Nb2CoPd in No. 123, (201) facet
functional: ML-r²SCAN
work function: 4.3 eV

Al2B3 in R-3m, (01-12) surface
functional: ML-r2SCAN+rVV10
work function: 4.3 eV

SrTe2Bi2 in No. 11, (100) facet
functional: ML-r²SCAN
work function: 4.1 eV

Ta3Te4S2 in No. 156, (02-21) facet
functional: ML-r²SCAN
work function: 5.1 eV

CaGa2Al2 in No. 139, (001) facet
functional: ML-r²SCAN
work function: 3.2 eV

Ti2NbGe2 in No. 127, (111) facet
functional: ML-r²SCAN
work function: 4.3 eV

Ba3LuO4 in No. 12, (20-1) facet
functional: ML-r2SCAN+rVV10
work function: 2.9 eV

HfCrC in P3m1, (01-11) surface
functional: ML-r²SCAN
work function: 4.0 eV

LaIrSn2 in Cmcm, (170) surface
functional: ML-r²SCAN
work function: 3.4 eV

Nb16Co3SiC2 in No. 146, (10-17) facet
functional: ML-r²SCAN
work function: 3.8 eV

Zr2Ti2Co2Al5 in No. 10, (001) facet
functional: ML-r²SCAN
work function: 4.1 eV

Pd3Se4 in No. 12, (011) facet
functional: ML-r2SCAN+rVV10
work function: 5.4 eV